Rough figures, taken from calculations and perturbed at random.

Note that the approximate r2SCAN+rVV10 with HSE06 band edges VBM of AlGaAs2 relative to GeTe for P-4m2 AlGaAs2(100) [zincblende (110)] on Fm-3m GeTe(100) is about -0.9 eV.
According to approximate r2SCAN+rVV10 with HSE06 band edges, the VBM of CdCl2 relative to ZnO for a R-3m CdCl2(0001)/P63mc ZnO(0001)A stack equals -1.93 eV.
Result for a C2/m As2Te3(201)/P42/nmc HfO2(001) stack, approximate r2SCAN+rVV10 with HSE06 band edges level, VBM of As2Te3 relative to HfO2: 4.2 eV.
Result for Fm-3m BaSe(100) on Pbca HfO2(001), approximate r2SCAN+rVV10 with HSE06 band edges level, VBM of BaSe relative to HfO2: about 2.9 eV.
The table lists the approximate r2SCAN+rVV10 with HSE06 band edges VBM of MgAl2O4 relative to Co3O4 for Fd-3m MgAl2O4(110) on Fd-3m Co3O4(110) as -2.1 eV.
Here the VBM of Ge2Sb2Te5 relative to GeS for a P-3m1 Ge2Sb2Te5(0001)/Pnma GeS(100) stack is given by approximate r2SCAN+rVV10 with HSE06 band edges as about -0.04 eV.
For a P63mc AlN(10-10)/R-3m TlBiS2(10-11) stack, the approximate r2SCAN+rVV10 with HSE06 band edges VBM of AlN relative to TlBiS2 is -1.63 eV.
For a F-43m CdSe(110)/R-3m CuAlO2(01-12) stack, the VBM of CdSe relative to CuAlO2 at the approximate r2SCAN+rVV10 with HSE06 band edges level of theory is about 0.61 eV.
The approximate r2SCAN+rVV10 with HSE06 band edges data give the VBM of SrBi2O4 relative to SiO2 for a C2/m SrBi2O4(100)/P41212 SiO2(100) stack as about 3.03 eV.
The approximate r2SCAN+rVV10 with HSE06 band edges VBM of V2O5 relative to Xe for a P21/m V2O5(001)/Fm-3m Xe(100) stack is about -0.74 eV.
Next is a Pnma LaYO3(110)/6H SiC(0001)B stack, where approximate r2SCAN+rVV10 with HSE06 band edges puts the VBM of LaYO3 relative to SiC at -3.1 eV.
